DyNi₂Si₂C (space group I4/mmm) was studied in ML-r2SCAN, where its sunlight absorbed by an opaque piece equals 48.8 %. Within ML-r2SCAN, Ca₃Pd₁₂Ga (space group P4/mmm) is found to have a sunlight absorbed by an opaque piece of 41.1 %. Within ML-r2SCAN+rVV10, LaTiAs (space group I4/mmm) is found to have a sunlight absorbed by an opaque piece of 52.0 %. PdIn2Zn3 (space group P4/mmm) was studied in ML-r2SCAN, where its sunlight absorbed by an opaque piece equals 17.9 %. Within ML-r2SCAN, CaAg₅Bi₂ (space group Immm) is found to have a sunlight absorbed by an opaque piece of 42.1 %. Hf₃NiCu₂In₃ (space group P6̄2m) was studied in ML-r2SCAN, where its sunlight absorbed by an opaque piece equals 45.3 %. SrLa₂Au (space group P4mm) was studied in ML-r2SCAN, where its sunlight absorbed by an opaque piece equals 36.3 %. Within ML-r2SCAN, HgNb2N2 (space group I4/mmm) is found to have a sunlight absorbed by an opaque piece of 45.7 %. Within ML-r2SCAN, InGa₇Sn₂ (space group R3) is found to have a sunlight absorbed by an opaque piece of 16.6 %. Within ML-r2SCAN, PtGa2 (space group Fm-3m) is found to have a sunlight absorbed by an opaque piece of 22.1 %. Within ML-r2SCAN, Mg₃Pd₁₂O (space group P4/mmm) is found to have a sunlight absorbed by an opaque piece of 33.1 %. Within ML-r2SCAN, Sc₆TeP₂Se₃ (space group C2/m) is found to have a sunlight absorbed by an opaque piece of 58.2 %. RaFe₂Al₉ (space group P6/mmm) was studied in ML-r2SCAN, where its sunlight absorbed by an opaque piece equals 46.3 %. CaNiCuAl₅ (space group P2/m) was studied in ML-r2SCAN, where its sunlight absorbed by an opaque piece equals 38.6 %. Within ML-r2SCAN, MgRh₂Zn₂Si₂ (space group R3̄m) is found to have a sunlight absorbed by an opaque piece of 41.6 %. HfCo4Au (space group F-43m) was studied in ML-r2SCAN, where its sunlight absorbed by an opaque piece equals 37.4 %.